# Learned estimates of DFT results for materials that may not exist

ordered Sc0.6In0.4N [Pm, no. 6], (011) face by an ML model of the study of adsorption in HSE06+D4 (starting from r2SCAN's structures) -> N* adsorption energy ΔE_ads (hybrid DFT, HSE06+D4) 0.90 eV
CaNdIn2 [P4/mmm, no. 123], (100) face by an ML model of the study of adsorption in HSE06+D4 (starting from r2SCAN's structures) -> HSE06-D4 adsorption energy of OH -2.26 eV
CuTi2S4 [Pm, no. 6], (102) face by ML-RPBE -> ΔE_N (RPBE) 0.80 eV
ZrSc3Zn4Ga4 [P1], (001) surface by ML-RPBE -> ΔE_H (RPBE) -0.24 eV
Sc2SnS4 [Pnma, no. 62], (101) face by an ML model of the study of adsorption in HSE06 (starting from r2SCAN+rVV10's structures) -> ΔE_ads(CO) at the HSE06 level -0.49 eV
BaCo10As3P3 [P1, no. 1], (100) face by ML-RPBE -> CO adsorption energy (RPBE) -1.91 eV
Ca2MgBe3Te2Se4 [P21, no. 4], (100) face by ML-RPBE -> CH3 adsorption energy (RPBE) 1.50 eV
Sc2CrS4 [Fd-3m, no. 227], (100) face by ML-r²SCAN -> energy of nitrogen adsorption with the regularized-restored SCAN (r²SCAN) functional 0.76 eV